# Neural-network predictions for real and hypothetical materials (not first-principles results)

VSe₂Cl₂ [P1̄]; ML-r²SCAN+rVV10; shear modulus: 14.9 GPa
YWGe [Pmmm], neutral W vacancy, W-rich; ML-DFT (r2SCAN); formation energy: 1.66 eV